Estimates, from a fitted model

Columns: ML-estimated linear expansion coefficient [10⁻⁶/K]; ML-estimated formation enthalpy [eV/atom]; ML-estimated Hill shear modulus [GPa]; ML-estimated room-temperature thermal conductivity [W/(m K)]
Sc0.96Yb0.04GaO3 (R-3c) | 8.4 -3.10 97 6.6
NbDySr2O6 | 8.5 -3.41 74 2.34
Na0.98Fe0.18Co0.82O2 | 11.5 -1.61 74 6.4
ZnNb2Sr3O9 | 10.4 -3.04 62 2.09
Rh2InSi | 12.1 -0.67 69 32.4
Ca5P3O12.89H0.89F0.09Cl0.0368Br0.0032 | 13.4 -3.14 41.1 2.03
Zn0.68Mg0.32Se | 7.2 -1.07 23.3 4.20
HgAg3I5O15 | 23.5 -0.39 12.7 0.55
RuCl1.3Br0.7O | 23.2 -0.81 17.1 2.97
Y2MgSi2 (P4/mbm) | 11.6 -0.77 63 15.9
NiLi2Br4 | 32.9 -1.32 12.0 1.07
WHo2O6 (P212121) | 6.5 -3.28 69 2.95
RbAlGe2O6 | 8.1 -2.40 45.4 2.97
Li4I2O | 34.8 -1.65 17.9 1.19
As2CuEr0.92V0.08 | 14.1 -0.81 38.0 12.9
SnCu2S4 | 11.9 -0.40 23.0 1.91
Cr0.9903S0.0097 | 7.3 0.05 115 35.1
LaTe3Pt | 14.5 -1.01 26.0 5.1
Bi4TlNa6 | 31.3 -0.38 10.4 6.6
ZrCN2 | 7.7 -0.96 55 13.7
Ti0.7Ga0.3 | 11.1 -0.36 61 5.7
Nb0.4Mn0.6 | 12.5 -0.15 86 7.7
Pd0.05Ni0.95 | 13.0 -0.02 80 148
KCu0.05Li0.95S2 | 27.6 -1.14 11.2 1.29
Li2ZrSn | 16.6 -0.48 40.6 20.3
KTmMo0.06W1.94O8 | 10.4 -2.69 37.2 2.81
Sm3Y | 11.9 -0.05 19.5 8.0
PdFe7 (Im-3m) | 11.7 -0.01 68 48.1
Zn2Si | 13.6 -0.06 51 8.5
Er2Ge2S7 | 8.4 -1.30 24.6 1.58
Eu2Sb2O7 | 7.3 -2.54 75 3.69
CeLi3Sb2 | 19.7 -0.93 31.3 2.24